{"formula": "Ag2O3", "sg": "Fdd2", "case": "Br on O's site", "xc": "ML-r2SCAN with HSE06 band edges", "remark": "further charges may be stable", "(+1/0) level relative to the valence band maximum [eV]": 1.6}
{"formula": "Ba3Mo2O9", "sg": "R-3c, #167", "case": "point defect Ir_{Mo}", "xc": "ML-HSE06", "remark": "further charges may be stable", "(+1/0) level relative to the valence band maximum [eV]": 1.0}
{"formula": "SrGdAmAl2O7", "sg": "P2_1, #4", "case": "point defect O_{i}", "xc": "ML-r2SCAN with HSE06 band edges", "remark": "further charges may be stable", "(+1/0) level relative to the valence band maximum [eV]": 0.5}
{"formula": "β-SiB3", "case": "point defect In_{Si}", "xc": "ML-HSE06", "remark": "further charges may be stable", "(+1/0) level relative to the valence band maximum [eV]": 0.6}
{"formula": "GaVO4", "sg": "P3121", "case": "N on O's site", "xc": "ML-r2SCAN with HSE06 band edges", "remark": "further charges may be stable", "(+1/0) level relative to the valence band maximum [eV]": 1.4}
{"formula": "MgMn2N2", "sg": "P42/nmc", "case": "interstitial Mg", "xc": "ML-r2SCAN with HSE06 band edges", "remark": "further charges may be stable", "(+1/0) level relative to the valence band maximum [eV]": 1.4}
{"formula": "AlNbO4", "sg": "Cmmm, #65", "case": "point defect Cl_{O}", "xc": "ML-r2SCAN with HSE06 band edges", "remark": "further charges may be stable", "(+1/0) level relative to the valence band maximum [eV]": 2.9}
{"formula": "ZnGeN2", "sg": "Pna2_1, #33", "case": "point defect O_{N}", "xc": "ML-HSE06", "remark": "further charges may be stable", "(+1/0) level relative to the valence band maximum [eV]": 3.3}
{"formula": "wurtz-stannite AgCd2GaS4", "case": "point defect Ho_{Cd}", "xc": "ML-r2SCAN with HSE06 band edges", "remark": "further charges may be stable; 4f levels left out", "(+1/0) level relative to the valence band maximum [eV]": 2.2}
{"formula": "ZrSeS", "sg": "P6_3mc, #186", "case": "point defect N_{Se}", "xc": "ML-r2SCAN+rVV10 with HSE06 band edges", "remark": "further charges may be stable", "(+1/0) level relative to the valence band maximum [eV]": 0.0}
{"formula": "Zn4P6ON12", "sg": "I-43m, #217", "case": "point defect N_{i}", "xc": "ML-r2SCAN with HSE06 band edges", "remark": "further charges may be stable", "(+1/0) level relative to the valence band maximum [eV]": 1.4}
{"formula": "Mo2OS3", "sg": "Pm, #6", "case": "point defect F_{O}", "xc": "ML-HSE06", "remark": "further charges may be stable", "(+1/0) level relative to the valence band maximum [eV]": 0.9}
{"formula": "Ca3Al2P4", "sg": "C2/c, #15", "case": "point defect P_{i}", "xc": "ML-HSE06", "remark": "further charges may be stable", "(+1/0) level relative to the valence band maximum [eV]": 0.6}
{"formula": "Sr2SiS4", "sg": "Ama2, #40", "case": "point defect Cr_{Si}", "xc": "ML-HSE06", "remark": "further charges may be stable", "(+1/0) level relative to the valence band maximum [eV]": 0.8}
{"formula": "Sr11Ta3O18", "sg": "P321", "case": "N on O's site", "xc": "ML-r2SCAN with HSE06 band edges", "remark": "further charges may be stable", "(+1/0) level relative to the valence band maximum [eV]": 0.0}
{"formula": "Na2GeW2O9", "sg": "Cmme, #67", "case": "point defect N_{O}", "xc": "ML-r2SCAN with HSE06 band edges", "remark": "further charges may be stable", "(+1/0) level relative to the valence band maximum [eV]": 1.3}
{"formula": "Mg3HgO4", "sg": "Cmmm, #65", "case": "point defect F_{O}", "xc": "ML-HSE06", "remark": "further charges may be stable", "(+1/0) level relative to the valence band maximum [eV]": 2.1}
{"formula": "Ba3(BO3)As", "sg": "P6_3/mmc, #194", "case": "point defect O_{As}", "xc": "ML-DD-RSH-CAM", "remark": "further charges may be stable", "(+1/0) level relative to the valence band maximum [eV]": 1.6}
{"formula": "Sr2In2O5", "sg": "Ima2, #46", "case": "point defect S_{O}", "xc": "ML-HSE06", "remark": "further charges may be stable", "(+1/0) level relative to the valence band maximum [eV]": 0.2}
{"formula": "NaP", "sg": "P2_12_12_1, #19", "case": "point defect Ge_{P}", "xc": "ML-DD-RSH-CAM", "remark": "further charges may be stable", "(+1/0) level relative to the valence band maximum [eV]": 0.3}
{"formula": "Ba3NF3", "sg": "P2_1/m, #11", "case": "point defect Eu_{Ba}", "xc": "ML-HSE06", "remark": "further charges may be stable", "(+1/0) level relative to the valence band maximum [eV]": 1.3}
{"formula": "InAlO3", "sg": "R-3", "case": "O vacancy", "xc": "ML-DD-RSH-CAM", "remark": "further charges may be stable", "(+1/0) level relative to the valence band maximum [eV]": 4.0}
{"formula": "Ca2(NO3)(OCs)3", "sg": "P-62m", "case": "Sm on Ca's site", "xc": "ML-HSE06", "remark": "further charges may be stable; 4f levels left out", "(+1/0) level relative to the valence band maximum [eV]": 2.6}
{"formula": "Cd2TeSe", "sg": "I-42d, #122", "case": "point defect In_{Cd}", "xc": "ML-r2SCAN+rVV10 with HSE06 band edges", "remark": "further charges may be stable", "(+1/0) level relative to the valence band maximum [eV]": 1.5}
{"formula": "CaAl2O4", "sg": "P2_1/m, #11", "case": "point defect Na_{Ca}", "xc": "ML-DD-RSH-CAM", "remark": "further charges may be stable", "(+1/0) level relative to the valence band maximum [eV]": 1.0}
{"formula": "BaAl4O7", "sg": "Pmn21", "case": "Co on Al's site", "xc": "ML-r2SCAN with HSE06 band edges", "remark": "further charges may be stable", "(+1/0) level relative to the valence band maximum [eV]": 1.3}
{"formula": "BaPdTeO6", "sg": "P312, #149", "case": "point defect F_{O}", "xc": "ML-r2SCAN with HSE06 band edges", "remark": "further charges may be stable", "(+1/0) level relative to the valence band maximum [eV]": 1.8}
{"formula": "InP", "sg": "F-43m, #216", "case": "point defect F_{In}", "xc": "ML-r2SCAN+rVV10 with HSE06 band edges", "remark": "further charges may be stable", "(+1/0) level relative to the valence band maximum [eV]": 0.6}
{"formula": "Ca6MgMn2N7", "sg": "R3m, #160", "case": "point defect Sn_{Mn}", "xc": "ML-HSE06", "remark": "further charges may be stable", "(+1/0) level relative to the valence band maximum [eV]": 0.5}
{"formula": "Ba2Zr7O16", "sg": "R-3, #148", "case": "point defect V_{Zr}", "xc": "ML-r2SCAN with HSE06 band edges", "remark": "further charges may be stable", "(+1/0) level relative to the valence band maximum [eV]": 1.2}
{"formula": "In2O(PO4)", "sg": "P-1, #2", "case": "point defect F_{O}", "xc": "ML-HSE06", "remark": "further charges may be stable", "(+1/0) level relative to the valence band maximum [eV]": 3.3}
{"formula": "Zn2Si2AsP3", "sg": "C2, #5", "case": "point defect V_{P}", "xc": "ML-r2SCAN with HSE06 band edges", "remark": "further charges may be stable", "(+1/0) level relative to the valence band maximum [eV]": 0.8}